Surrogate-model predictions

A complex of N replacing an O atom and Ti replacing a La atom in hexagonal La2O3 was studied in surrogate HSE06 (remark: shallow levels aren't counted), where its +4/+3 level, VBM-referenced equals 1.7 eV. Mn on Si's site next to Re on Si's site in beta-Si3N4 in P63/m was studied in estimated HSE06 (remark: shallow levels aren't counted), where its (0/-1) level measured from the valence band maximum equals 2.69 eV. The Al_Si-H_Si complex in 4H-SiC was studied in ML-HSE06 (remark: shallow levels aren't counted), where its (-3/-4) level measured from the valence band maximum equals 3.12 eV. Substitutional Fe on the Al site as a nearest neighbour of Nb substituting for Al in wurtzite AlN was studied in ML-predicted HSE06 (remark: shallow levels aren't counted), where its -1/-2 level relative to the VBM equals 5.53 eV. The nearest-neighbour configuration of F substituting for O and substitutional Y on the Hf site in hafnon, HfSiO4 was studied in surrogate HSE06 (remark: shallow levels aren't counted), where its transition level above valence band (0/-2) equals 5.91 eV. The first-neighbour pair formed by one K atom in an interstitial position and Mo occupying one Hf site in monoclinic HfO2 in P21/c was studied in ML-predicted HSE06 (remark: shallow levels aren't counted), where its transition level above valence band (+3/+2) equals 2.4 eV. Within ML-estimated HSE06, Ga on Sc's site next to interstitial H in bixbyite Sc2O3 (remark: shallow levels aren't counted) is found to have a -1/-3 thermodynamic level (from VBM) of 5.61 eV. Nitrogen at an oxygen site next to strontium replacing a magnesium atom in MgO in Fm-3m was studied in estimated HSE06 (remark: shallow levels aren't counted), where its ε(+3/+2) − E_V equals 0.49 eV. Within ML-HSE06, the H_i-Hf_i pair in Hf0.5Zr0.5O2 in hafnia's polar orthorhombic form, with Hf and Zr in alternate (001) planes (remark: shallow levels aren't counted) is found to have a +5/+3 thermodynamic level (from VBM) of 3.18 eV. The nearest-neighbour pair of Fe at an interstitial site and the Ag_Zr substitutional defect in monoclinic ZrO2 in P21/c was studied in ML-HSE06 (remark: shallow levels aren't counted), where its transition level above valence band (-2/-3) equals 4.47 eV. Within ML-estimated HSE06, the Mg_Ge-Si_Ge complex in rutile GeO2 (remark: shallow levels aren't counted) is found to have a transition level above valence band (0/-1) of 0.91 eV. Nb on the Ga site next to W replacing a Ga atom in β-Ga2O3 was studied in estimated HSE06 (remark: shallow levels aren't counted), where its +4/+3 ionization level above the VBM equals 1.72 eV. Within ML-predicted HSE06, Cu in place of one Zn atom next to Ta at a Zn site in wurtzite ZnO in P63mc (remark: shallow levels aren't counted) is found to have a location of ε(+3/+2) above the valence band edge of 1.36 eV. Within ML-estimated HSE06, vanadium on a lattice site complexed with an oxygen interstitial in cubic diamond (carbon) (remark: shallow levels aren't counted) is found to have a charge-state transition level (2-/-) referenced to the VBM of 4.98 eV. Within ML-estimated HSE06, vanadium at an interstitial site paired with an In substitutional in Si (elemental silicon) (remark: shallow levels aren't counted) is found to have a (0/+1) donor level above the valence band of 0.85 eV. Substitutional Lu on the Si sublattice paired with N in place of one O atom in alpha-quartz SiO2 in P3221 was studied in ML-predicted HSE06 (remark: shallow levels aren't counted), where its transition level above valence band (+3/+2) equals 0.7 eV. Within ML-predicted HSE06, a nearest-neighbor pair of a copper atom at an interstitial site and a Si_Al substitution in alpha-Al2O3 in R-3c (remark: shallow levels aren't counted) is found to have a +3/+2 thermodynamic level (from VBM) of 2.28 eV. The first-neighbour pair formed by Y substituting for Ce and a single Cl interstitial in fluorite CeO2 was studied in ML-predicted HSE06 (remark: shallow levels aren't counted), where its ε(+2/+1) above the valence band maximum equals 0.7 eV. A Ta_In substitution next to a Ta_In substitution in In0.5Ga0.5As, with In and Ga in alternate (001) planes (the real alloy is mostly random) was studied in ML-predicted HSE06 (remark: shallow levels aren't counted), where its (+1/0) level measured from the valence band maximum equals 0.62 eV. Within ML-HSE06, the V_Zn-Li_i complex in zinc-blende ZnS in F-43m (remark: shallow levels aren't counted) is found to have a transition level above valence band (+1/-1) of 0.37 eV. A single Ge atom replacing In with the Ga monovacancy as its nearest neighbour in crystalline InGaZnO4, with Ga and Zn ordered in rows was studied in ML-HSE06 (remark: shallow levels aren't counted), where its transition level above valence band (+2/+1) equals 0.19 eV. Within surrogate HSE, interstitial Ni next to interstitial vanadium (V, which isn't a vacancy) in zinc-blende GaAs in F-43m (remark: shallow levels aren't counted) is found to have a (+/0) CTL above the VBM of 1.09 eV.